ML estimates for known or invented materials:

Compound & Space group & Case & Method & Remark & Result \\
\hline
monoclinic BaSrSbF & P2$_{1}$/c & - & ML-HSE06+D3 & - & estimated minimum vertical gap between the valence and conduction bands 1.8 eV \\
rhombohedral Sr$_{4}$C$_{2}$AtBr & R$\bar{3}$m & - & ML-r2SCAN+rVV10 shifted to the HSE06 gap & - & optical anisotropy Δn (589 nm) 0.3 \\
film of YSi(111) on BaSnO$_{3}$(100) & - & - & ML-r2SCAN+rVV10 with HSE06 band edges & this method failed a lab check & hole injection barrier 3.3 eV \\
Cs2AgZn(OCN)5 & Pmn21 & - & ML-r2SCAN & - & hole DOS mass m$_{dh}$ 15 m0 \\
orthorhombic YInCo$_{2}$ & Pmma & - & ML-PBEsol & - & spontaneous magnetization 0.35 T \\
La2TaPd3 & C2/m & - & ML-r2SCAN & - & RMS Fermi velocity 2.8 ×10⁵ m/s \\
amorphous Hf93Y7 oxynitride with 71% N & - & - & ML-r2SCAN+rVV10 & a learned potential made the glass & avg. bond length 2.17 Å \\
monoclinic TaAs$_{4}$ & C2/c & - & ML-r2SCAN+rVV10 & - & R at the reflectance dip 42 % \\
monoclinic Na$_{2}$GdYSe$_{4}$ & Cm & - & ML-r2SCAN & - & r²SCAN energy gap without spin-orbit interaction 2.1 eV \\
tetragonal InLaCu$_{2}$Si$_{2}$ & I4/mmm & - & ML-r2SCAN & - & ⟨ε$_{2}$^inter⟩ (800–2500 nm) 24 \\
YRh2Sb9 & I41/amd & - & ML-r2SCAN & - & interband part of Im ε(ω) at a photon energy of 3 eV 20 \\
orthorhombic BaCaMgAsP & Cmc2$_{1}$ & - & ML-r2SCAN+rVV10 and r2SCAN & - & maximum longitudinal piezoelectric modulus e 0.7 C/m2 \\
HfPt4Al2In & P4/mmm & - & ML-r2SCAN & - & interband part of Im ε(ω) at a photon energy of 3 eV 13 \\
Sc3V2W2O11 & Cccm & - & ML-r2SCAN+U & - & longitudinal sound velocity v$_{L}$ 7.0 km s⁻¹ \\
orthorhombic Ag$_{2}$CdGeTe$_{4}$ & Pmn2$_{1}$ & - & ML-r2SCAN & - & shear sound velocity 1.5 km s⁻¹ \\
tetragonal MgIn$_{2}$SnP$_{4}$ & I$\bar{4}$2m & substitutional C impurity at the P site (C$_{\mathrm{P}}$) & ML-r2SCAN+rVV10 with HSE06 band edges & further charges may be stable & (1-/0) level's depth below the conduction band minimum 1.6 eV \\